Values estimated by a neural network (not calculations)

ordered Al0.5Ga0.5N (Pnnm), Al–N antisite pair, charge: 0 / ML-r2SCAN / E_f (close antisite pair): 12.68 eV
Na2 Ni1 Sr6 (Fm-3m), Ni–Na antisite pair, charge: 0 / ML-r2SCAN / E_f (close antisite pair): 1.08 eV
Al1 Ge1 P1 (P3m1), Al–Ge antisite pair, charge: 0 / ML-r2SCAN / E_f (close antisite pair): 1.29 eV
La1 S6 Sb3 (Pc), La–Sb antisite pair, charge: 0 / ML-r²SCAN+rVV10 / E_f (close antisite pair): 0.11 eV
Ca11 O19 Si4 (Cm), Ca–Si antisite pair, charge: 0 / ML-r2SCAN / E_f (close antisite pair): 4.01 eV
Cs2 Mn1 Se2 (Ibam), Mn–Cs antisite pair, charge: 0 / ML-r²SCAN+rVV10 / E_f (close antisite pair): 3.17 eV
As2 Cu2 U1 (P4/nmm), As–Cu antisite pair, charge: 0 / ML-r2SCAN / E_f (close antisite pair): 2.06 eV
VMn2Fe5 (I4/mmm), Mn and Fe on each other's sites, charge: 0 / ML-r2SCAN / E_f (close antisite pair): -0.15 eV
Ga1 In2 Ta2 Te3 (P4/nmm), Ga–Ta antisite pair, charge: 0 / ML-r²SCAN+rVV10 / E_f (close antisite pair): 2.33 eV
P1 Te1 Zr1 (P4/nmm), P–Te antisite pair, charge: 0 / ML-r2SCAN / E_f (close antisite pair): 1.66 eV
Co1 Pt2 (I4_1/amd), Pt–Co antisite pair, charge: 0 / ML-r2SCAN / E_f (close antisite pair): 0.45 eV
BaTi3Nb2In9 (P4/mmm), Nb and In on each other's sites, charge: 0 / ML-r2SCAN / E_f (close antisite pair): 1.50 eV
Pt1 Ti6 W8 Zr1 (P4/m), Ti–Zr antisite pair, charge: 0 / ML-r2SCAN / E_f (close antisite pair): -0.37 eV
Hf1 S7 V2 (Pa-3), Hf–V antisite pair, charge: 0 / ML-r2SCAN / E_f (close antisite pair): 1.33 eV
ordered Mg0.125Cd0.875Te (F-43m), Mg–Cd antisite pair, charge: 0 / ML-r2SCAN / E_f (close antisite pair): -0.04 eV
Ag1 Cu1 I2 (P6/mmm), Cu–I antisite pair, charge: 0 / ML-r²SCAN+rVV10 / E_f (close antisite pair): 3.17 eV
Cr3 Ge6 Ni6 Pd4 (P2_1), Pd–Ni antisite pair, charge: 0 / ML-r2SCAN / E_f (close antisite pair): 0.01 eV
Co3Ni24Ge5 (Pm-3m), Ge and Ni on each other's sites, charge: 0 / ML-r2SCAN / E_f (close antisite pair): 0.62 eV
Al1 Pt1 Rh1 (Pnma), Rh–Al antisite pair, charge: 0 / ML-r2SCAN / E_f (close antisite pair): 1.62 eV
Ni1 Ti2 V3 (R-3m), Ni–V antisite pair, charge: 0 / ML-r2SCAN / E_f (close antisite pair): 0.34 eV
Ca8 Co2 La4 Ni13 (P4mm), Ca–Ni antisite pair, charge: 0 / ML-r2SCAN / E_f (close antisite pair): 1.78 eV
Co2 Fe1 Pt8 (C2/m), Pt–Co antisite pair, charge: 0 / ML-r2SCAN / E_f (close antisite pair): 0.17 eV
Bi4 Cd1 Ni2 (Cmcm), Bi–Cd antisite pair, charge: 0 / ML-r²SCAN+rVV10 / E_f (close antisite pair): 0.89 eV
La6 Pt1 Sb2 (P-62m), Pt–La antisite pair, charge: 0 / ML-r2SCAN / E_f (close antisite pair): 2.98 eV
Co1 Mn7 (Im-3m), Co–Mn antisite pair, charge: 0 / ML-r2SCAN / E_f (close antisite pair): -0.26 eV
Al15Si4 (I-43d), Al and Si on each other's sites, charge: 0 / ML-r2SCAN / E_f (close antisite pair): 0.33 eV
La4FeSb2S10 (Pbcm), La and Sb on each other's sites, charge: 0 / ML-r2SCAN / E_f (close antisite pair): 0.55 eV
Ba2 Ga2 Ge1 (C2/m), Ga–Ge antisite pair, charge: 0 / ML-r2SCAN / E_f (close antisite pair): 0.09 eV
SNAS (Sr3Al3NbSi2O14), Al–Si antisite pair, charge: 0 / ML-r2SCAN / E_f (close antisite pair): 0.99 eV
P2 Rh3 Zr1 (P6/mmm), Rh–Zr antisite pair, charge: 0 / ML-r2SCAN / E_f (close antisite pair): 2.93 eV
Cu3 Ga1 (Fm-3m), Ga–Cu antisite pair, charge: 0 / ML-r2SCAN / E_f (close antisite pair): 0.38 eV
In1 Ir1 Rh5 (P4/mmm), In–Rh antisite pair, charge: 0 / ML-r2SCAN / E_f (close antisite pair): 0.82 eV